These calculated values have been blurred a little, so none is exact.

In this work, the transition level above valence band (+1/0) for the Hf-vacancy pair (Hf_Al–Va_N) in aluminum nitride (AlN) at the approximate PBE0 level is about 3.9 eV.
For Va_Si-mediated Se_Si diffusion in hexagonal silicon carbide (SiC) (P63mc, 4H, q = -2), the approximate r²SCAN upper bound on the migration barrier (in all three dimensions) is about 6.04 eV.
Entry for the Ca-P pair (Ca_Ga–P_N) in gallium nitride (GaN) (remark: Ca_Ga–P_N(+5) can rearrange into a lower defect; Ca_Ga–P_N(+5) may not be converged; Ca_Ga–P_N can rearrange into a lower defect): approximate HSE metastable transition level below conduction band (+5/+4) = about 2.8 eV.
For a vacancy of Al next to interstitial H in rhombohedral LaAlO3 (R-3c) (remark: the host may rearrange around v_Al–H_i(+1)), we find the approximate PBE0 binding energy (positive if they attract) (v_Al(0) + H_i(+1) → v_Al–H_i(+1)) to be 1.77 eV.
What does approximate r²SCAN give for the segregation energy (from the interior of Si) of the Si0.75Ge0.25/Si(001) heterojunction with Sb on an interfacial Ge or Si site (0.84×10¹⁴ cm⁻²) (remark: the alloy is an ordered stand-in)? 0.0 eV.
The approximate r²SCAN lowest energy found relative to the nearest pair (charge 0, 5.44 Å apart) for the Cl-Na pair (Cl_Te–Na_Cd) in cadmium telluride (CdTe) is about 0.82 eV.
For Va_In-mediated Mg_In diffusion in cubic indium oxide (In2O3) (Ia-3, bixbyite, q = -4) (remark: The guest and the vacancy have formal charges of one sign, so they may repel, and be kept together only by the definition), the migration barrier (in all three dimensions) expected from approximate r²SCAN is 2.0 eV.
Note on Sn hopping between interstitial positions in rhombohedral alumina (Al2O3) (R-3c, corundum, q = +4) (remark: 1 of the search's elastic bands or relaxations gave no result, which could hide a lower path; In r2SCAN a form with the displaced host atom further from the guest, or the host further rearranged, lies up to 0.4 eV below the lowest compact form): migration barrier (in all three dimensions) with approximate HSE is about 3.96 eV.
Here the transition level above valence band (+1/0) for the Ca-Ti pair (Ca_Zr–Ti_Zr) in m-zirconia (remark: the host may rearrange around Ca_Zr–Ti_Zr(+1); a lower state of Ca_Zr–Ti_Zr(+1) may be missing; the host may rearrange around Ca_Zr–Ti_Zr(0)) is given by approximate r²SCAN as 0.09 eV.
Within the approximate r2SCAN+rVV10 with HSE06 band edges approximation, the valence offset (film less substrate) for the Ba2ZrS4(001)/CaO2(001) interface takes the value about 1.5 eV.
Note on the Si-Y pair (Si_Hf–Y_Hf) in zircon-type hafnium silicate: transition level above valence band (-1/-2) with approximate r²SCAN is about 4.07 eV.
For the valence offset (film less substrate) of Fd-3m Si(111) on Cm AlGa3N4(010) [wurtzite (11-20)], approximate r2SCAN+rVV10 with HSE06 band edges yields about 2.3 eV.
System: Ta migration by the vacancy mechanism in CoSi2 (Fm-3m, fluorite-type, on Co's site, paired with a vacancy of Co); functional: approximate r²SCAN; top of the highest hop in which the guest moves: about 2.28 eV.
Result for Zr migration by the vacancy mechanism in Ga2O3 (C2/m, β-phase, on Ga's site, paired with a vacancy of Ga, charge -2) (remark: r2SCAN's barrier changed by -0.36 eV from the smaller supercell to the larger, so it may not be converged in the cell's size), approximate r²SCAN level, upper bound on the migration barrier (within the (0 0 1) plane): 3.28 eV.
Q: What is the approximate r2SCAN+rVV10 with HSE06 band edges hole barrier from the lower sheet into the upper for GaSe/GaS bilayer (remark: this method failed a lab check: barrier for holes)? A: -0.4 eV.
